A machine-learned model estimated all of the following values to approximate the stated functional; they are not calculations or measurements. Some random noise has been added.

In ML-estimated HSE06 hybrid DFT, the binding energy (positive if they attract) (between neutral defects) associated with a pair made of S on the O site and a S interstitial in orthorhombic HfO2 (#29) is 0.43 eV.
Based on ML-estimated HSE06 hybrid DFT, the pair binding energy for neutral pair from neutral constituents (> 0 is attractive) for the Si_O–C_O complex in ceria (ceric oxide) is estimated at 2.4 eV.
Question: For the Cl-Zr pair (Clᵢ–Zrᵢ) in antiferrodistortive SrTiO₃, what is the association energy (neutral defects, energy cost of separating the pair) in ML-estimated HSE06 hybrid DFT? Answer: 3.27 eV.
The E_bind (positive = bound) for neutral defects obtained with ML-estimated HSE06 hybrid DFT for La substituting for Al adjacent to Ta substituting for Al (La_Al–Ta_Al) in θ-Al2O3 is about 0.1 eV.
In the ML-estimated HSE06 hybrid DFT description of Br on As's site next to interstitial Mo in cubic BAs (F-43m), the pair binding energy (energy released on pairing) for neutral defects is about 1.4 eV.
The binding energy (positive if they attract) (between neutral defects) that ML-estimated HSE06 hybrid DFT assigns to an As–Ge defect pair (AsO–GeAl) in theta-Al₂O₃ is 4.3 eV.
For reference, the ML-estimated HSE06 hybrid DFT association energy (neutral defects, positive = bound) for a pair made of a tellurium atom occupying an arsenic lattice site and a hydrogen atom occupying an arsenic lattice site in CuAu-I ordered InGaAs2 (long-range-ordered alloy) is about 0.92 eV.
What does ML-estimated HSE06 hybrid DFT give for the pair binding energy (neutral defects, positive if bound) of an As dopant on an O site adjacent to Nb at an interstitial site in C-type Y₂O₃? 4.3 eV.
As for the N_i–Ta_i pair in ordered Hf0.5Zr0.5O2 (Pc, no. 7, an ordered alloy), the binding energy (positive if they attract) (between neutral defects) with ML-estimated HSE06 hybrid DFT comes out at 5.0 eV.
For a system consisting of a defect pair of bismuth replacing aluminum and a boron interstitial defect in rhombohedral perovskite lanthanum aluminate, the ML-estimated HSE06 hybrid DFT binding energy (positive if they attract) (between neutral defects) is 1.83 eV.
Modelling a pair made of a Sb dopant on a P site and a Se dopant on a P site in InP with ML-estimated HSE06 hybrid DFT, one finds that the binding energy (positive if they attract) (between neutral defects) is 0.6 eV.
At the ML-estimated HSE06 hybrid DFT level, the complex binding energy for neutral pair from neutral constituents (energy released on pairing) for interstitial Cl next to interstitial Co in C (Fd-3m) is 6.0 eV.
With ML-estimated HSE06 hybrid DFT, the binding energy E_b (> 0 is attractive) for neutral pair from neutral constituents for sodium substituting for gallium next to a gallium monovacancy in zinc-blende gallium antimonide (F4̄3m) is about 1.1 eV.
The ML-estimated HSE06 hybrid DFT data give the binding energy (neutral pair from neutral constituents, energy released on pairing) for a complex of a silver interstitial and a molybdenum interstitial in C-type Y2O3 as 0.4 eV.
Q: What is the ML-estimated HSE06 hybrid DFT pair binding energy (neutral defects, isolated defects minus complex) for a Ni-for-Y substitution next to a Sb-for-O substitution (Ni<sub>Y</sub>–Sb<sub>O</sub>) in cubic Y<sub>2</sub>O<sub>3</sub>? A: about 3.32 eV.
ML-estimated HSE06 hybrid DFT predicts the complex binding energy (positive if bound) for neutral pair from neutral constituents for As on N's site next to interstitial Al in wurtzite AlN (P63mc) to be 0.31 eV.
For the pair binding energy (positive = bound) for neutral pair from neutral constituents for the Zr_i-O_i associate in rutile SnO2, the ML-estimated HSE06 hybrid DFT value is 3.2 eV.
